# A fitted model's guesses for materials that may not exist

Crystal, Theory, Remark, Separation work [J/m²]
SrMg2Bi2(10-11) (P-3m1)/BN(110) (F-43m), ML-r2SCAN+rVV10, this method failed a lab check, 0.47
"IrO2(110) (P42/mnm)/TaNi3(100) (Pmmn), fit 3", ML-r2SCAN+rVV10, this method failed a lab check, 3.67